Values estimated by a neural network for real and hypothetical materials (not first-principles results)

ML-DFT (r2SCAN) predicts that Mg2Nb3Ir3Pt4Rh6 (I4mm) has an electrical resistivity at 300 K of 21.2 μΩ·cm.
ML-DFT (r2SCAN) gives Cs2AgF3 (C2/c) a hole effective mass mp* of 8.6 m_0.
ML-hybrid DFT (HSE06) gives the (110) surface of BeF2 (C2/c) (from the bulk band edges) an ionization energy of 11.64 eV.
ML-r²SCAN+rVV10 predicts that 57.8MgO–15.6In2O3–26.6SnO2 glass (mol%) (remark: a learned potential made the glass) has a formation energy relative to the pure elements of -2.24 eV/atom.
ML-r²SCAN with HSE06's shift gives 61.3In2O3–22.6ZnO–16.1WO3 glass (mol%) (remark: a learned potential made the glass; this method failed a lab check) an estimated E_Tauc of 2.69 eV.
ML-DFT (r2SCAN) predicts that Sc2SeO6 (P2_1/c) has an estimated band gap Eg of 3.44 eV.
ML-DD-RSH-CAM gives Al on Sn's site in SnGe3O8 (Immm) (remark: further charges may be stable) a (+1/0) defect level above the top of the valence band of 0.95 eV.
ML-DFT (r2SCAN) gives the crystalline MoZrN2/HfSiO4 interface, with 7 O/nm² at the interface (remark: a learned potential made the glass; this method failed a lab check) an effective metal work function of 5.17 eV.